Approximate values from a learned model for real and hypothetical materials (not simulated directly).

Zn-W-Si-O glass (cation ratio Zn:W:Si = 72:18:10) / ML-r²SCAN+rVV10 (remark: a learned potential made the glass) / density: 5.63 g/cm³
InSe homobilayer / ML-r²SCAN+rVV10 (remark: this method failed a lab check) / work of separation: 0.240 J/m²
Ni3TeO6 (trinickel tellurate) (Pnnm, orthorhombic) / ML-r²SCAN+U (remark: without LO-TO splitting) / highest zone-center phonon: 742 cm-1
AuSnZr2 (Amm2, orthorhombic) / ML-r2SCAN meta-GGA / resistivity at 300 K: 45.7 μΩ cm